Estimates for ideal, clean interfaces

ML-estimated r²SCAN+rVV10 gives P63/mmc La(0001) on I4/mcm Co2B(101) a work of separation of 3.56 J/m².